Surrogate-model predictions

Task: estimate the ML-predicted r2SCAN+rVV10 result for a hexagonal AlB2(0001)/pyrite-type PdSb2(111) stack.
Answer: work of separation 2.81 J m-2

Q: What does ML-predicted r2SCAN+rVV10 give for the CoAl(110)–O-terminated delafossite-type PdCoO2(0001) interface (remark: this method has passed no lab check, and failed one on pairs that react)?
A: The work of separation is 3.84 J m-2.

Task: estimate the ML-predicted r2SCAN+rVV10 result for a cubic Cu3NbSe4(100)/layered perovskite Ca3Ti2O7(100) stack.
Answer: work of separation 0.99 J m-2

Q: What does ML-predicted r2SCAN+rVV10 give for a CsCl-type YAg(110)/ReO3-type UO3(110) stack (remark: this method failed a lab check: work of separation)?
A: The work of separation is 2.57 J m-2.

Q: What does ML-predicted r2SCAN+rVV10 give for a cubic RbBr(100)/tetragonal RbAlF4(001) stack?
A: The work of separation is 0.19 J m-2.

Q: What does ML-predicted r2SCAN+rVV10 give for an orthorhombic BiTi8O7(010)/body-centered cubic K(100) stack?
A: The work of separation is 0.94 J m-2.

Q: What does ML-predicted r2SCAN+rVV10 give for an orthorhombic Ru5Si3(010)/B2 NdCd(110) stack?
A: The work of separation is 3.6 J m-2.

Q: What does ML-predicted r2SCAN+rVV10 give for Pm-3m MgPd(110) on P-3m1 PtSe2(0001)?
A: The work of separation is 1.24 J m-2.

Q: What does ML-predicted r2SCAN+rVV10 give for the Au(001)–TiO2(001) (brookite type) interface (remark: this method failed a lab check: a work of adhesion's change between two substrates)?
A: The work of separation is 0.65 J m-2.

Task: estimate the ML-predicted r2SCAN+rVV10 result for Cmcm NiB(010) on Pnma MoGe2(101).
Answer: work of separation 2.84 J m-2

Q: What does ML-predicted r2SCAN+rVV10 give for the Cd(0001)–orthorhombic perovskite-type LaScO3(001) interface (remark: this method failed a lab check: a work of adhesion's change between two substrates)?
A: The work of separation is 0.61 J m-2.

Q: What does ML-predicted r2SCAN+rVV10 give for a tetragonal Pt2Si(101)/tetragonal AgAlSe2(110) stack (remark: this method failed a lab check: work of separation)?
A: The work of separation is 1.27 J m-2.